Estimated by a model fitted to DFT

ML-estimated r2SCAN+rVV10 predicts that Cmcm CaAg(001) on Fm-3m TiC(100) has a separation work of 1.7 J m⁻².
ML-estimated r2SCAN+rVV10 predicts that BeS (100) [F$\bar{4}$3m] deposited on K$_2$SnCl$_6$ (100) [Fm$\bar{3}$m] has a separation work of 0.5 J m⁻².
ML-estimated r2SCAN+rVV10 gives Fm-3m Ag(100) on Pm-3m KTaO3(110) (remark: this method failed a lab check: work of separation) a separation work of 0.8 J m⁻².
ML-estimated r2SCAN+rVV10 gives P2/c ScNbO4(110) on Pbca PdS2(001) a separation work of 0.5 J m⁻².
ML-estimated r2SCAN+rVV10 predicts that ZrSi (001) [Cmcm] deposited on PdCoO$_2$ (0001) [R$\bar{3}$m] has a separation work of 4.9 J m⁻².
ML-estimated r2SCAN+rVV10 gives P4/mbm YB4(100) on Fm-3m Cu(111) a separation work of 2.5 J m⁻².
ML-estimated r2SCAN+rVV10 predicts that Sb$_2$Te$_3$ (0001) [R$\bar{3}$m] deposited on ZnTiO$_3$ (0001) [R$\bar{3}$] has a separation work of 0.4 J m⁻².
ML-estimated r2SCAN+rVV10 gives CrB$_4$ (101) [Pnnm] deposited on ScPt$_3$ (100) [Pm$\bar{3}$m] a separation work of 4.4 J m⁻².
ML-estimated r2SCAN+rVV10 predicts that Ir$_3$Si$_4$ (100) [Pnma] deposited on Rh (111) [Fm$\bar{3}$m] has a separation work of 4.4 J m⁻².
ML-estimated r2SCAN+rVV10 gives RbSmS$_2$ (10$\bar{1}$4) [R$\bar{3}$m] deposited on SnNb$_2$O$_6$ (100) [C2/c] a separation work of 0.4 J m⁻².
ML-estimated r2SCAN+rVV10 gives NiGe (101) [Pnma] deposited on KYS$_2$ (10$\bar{1}$4) [R$\bar{3}$m] (remark: this method failed a lab check: work of separation) a separation work of 1.1 J m⁻².
ML-estimated r2SCAN+rVV10 gives Cs (110) [Im$\bar{3}$m] deposited on MoB$_2$ (01$\bar{1}$2) [R$\bar{3}$m] a separation work of 1.1 J m⁻².